Estimates from a network trained on simulations for real and hypothetical materials

Bi3O2S3 (I4/mmm) by ML-G0W0 with spin-orbit coupling → estimated Eg 0.65 eV
Sn(101)/MgGe2(101) [I41/amd] interface by ML-r2SCAN+rVV10 (remark: this method failed a lab check) → interface separation energy 1.22 J m⁻²
orthorhombic AlZrF7 (Cmme, no. 67) by ML-DFT (r2SCAN) → estimated Eg 6.43 eV
A15 Nb3Au, one gold and one niobium atom with their lattice sites swapped, charge: 0 by ML-DFT (r2SCAN) → formation energy of a close antisite pair 0.29 eV
a-La0.7Zn0.3Te1.16N0.13/GaN by ML-r2SCAN with hybrid band edges (remark: a learned potential made the glass; this method failed a lab check) → electron injection barrier 0.91 eV
SnO(001) with a KN3(001) overlayer by ML-r2SCAN+rVV10 with HSE06 band edges → ΔEv (film relative to the substrate) -2.48 eV
monoclinic RbPuO2(SeO3) (Cc, no. 9), temp. 300 K by ML-DFT (r2SCAN) → isotopically pure lattice thermal conductivity 1.10 W/m-K
hexagonal LiSr2BiSe (P63/mmc, no. 194) by ML-DFT (r2SCAN) → shear modulus of elasticity 26.4 GPa
monoclinic Zn2S5 (C2/c, no. 15) by ML-hybrid DFT (HSE06) → estimated Eg 2.45 eV
cubic Nd3YO6 (Ia-3, no. 206) by ML-hybrid DFT (HSE06) (remark: without LO-TO splitting) → highest Γ-point phonon frequency 561 cm^-1
amorphous B2Ge2O7 on GaN by ML-r2SCAN with hybrid band edges (remark: a learned potential made the glass; this method failed a lab check) → electron injection barrier 2.39 eV
CuPaS3 (Cmcm), neutral S vacancy, S-rich by ML-DFT (r2SCAN) → ΔEf 2.13 eV
InAs0.5P0.5/In0.0625Al0.9375As on Si0.25Ge0.75(001) by ML-HSE06 + spin-orbit coupling (remark: this method failed a lab check) → ΔEv (first layer relative to the second layer) 0.53 eV
Hf0.4La0.35Ti0.25O1.82 glass by ML-r2SCAN+rVV10 (remark: a learned potential made the glass) → modulus of elasticity 109 GPa
glassy Co0.78Nb0.13Zn0.09 by ML-DFT (r2SCAN) (remark: a learned potential made the glass; the modulus is about 15% above a fully relaxed glass's) → modulus of elasticity 150 GPa
monoclinic La6CrSe5 (C2/m, no. 12), (11-1) face by ML-DFT (r2SCAN) → electron work function 2.47 eV
BaCd on amorphous ZrO2 by ML-DFT (r2SCAN) (remark: a learned potential made the glass) → W_sep (unrelaxed) 2.38 J m⁻²
monoclinic ErIn3Te6 (P2/c, no. 13) by ML-DFT (r2SCAN) (remark: 4f levels left out) → estimated Eg 0.55 eV
NaTa0.5Nb0.5O3/NaTa0.5Sb0.5O3 on NaNbO3(001) by an ML model of a dielectric-dependent hybrid + spin-orbit coupling (remark: this method failed a lab check) → ΔEc (second layer relative to the first layer) 1.02 eV
Ge0.16Te0.56S0.28 glass by ML-r2SCAN+rVV10 (remark: a learned potential made the glass) → density ρ 4.67 g/cm3
cubic Mo (Pm-3n, no. 223), single palladium impurity atom by ML-DFT (r2SCAN) → solution enthalpy referenced to the pure solute element 0.23 eV
monoclinic Ca5Zn4 (P21/c, no. 14) by ML-DFT (r2SCAN) → shear modulus of elasticity 11.7 GPa
monoclinic Sr2CaMnO5 (P21/m, no. 11) by ML-r2SCAN+U → average electron effective mass 1.71 m_0
Cr2Si3O12 (C2/c) by ML-r2SCAN+rVV10 → bulk modulus B0 36.0 GPa
Ge0.13S0.87 glass by ML-r2SCAN+D3 (remark: a learned potential made the glass) → estimated band gap excluding tail states 2.48 eV
tetragonal ScPt5P (P4/mmm, no. 123) by ML-DFT (r2SCAN) → free-carrier plasma frequency 3.06 eV
triclinic CaCr2O7 (P-1, no. 2), (010) face by ML-r2SCAN+U → ionization energy 8.38 eV
ZnGeAs2(110) with a NaF(100) overlayer by ML-r2SCAN+rVV10 with HSE06 band edges → ΔEv (film relative to the substrate) -4.46 eV
rhombohedral Ti14Ge7Mo11Ir14N16 (R-3m, no. 166), neutral Ti-site vacancy, at the Ti-rich extreme by ML-r2SCAN+rVV10 → ΔEf 3.33 eV
hexagonal SmYN2 (P63/mmc, no. 194) by ML-HSE06 + spin-orbit coupling → effective mass (holes) 0.57 m_0
AlF3(01-12) with a Bi2O3(010) overlayer by ML-r2SCAN+rVV10 with HSE06 band edges → ΔEv (film relative to the substrate) 5.39 eV
Ni(111) in contact with lithium niobate-type LiTaO3(10−10) by ML-r2SCAN+rVV10 with HSE06 band edges → Schottky barrier Φn 1.57 eV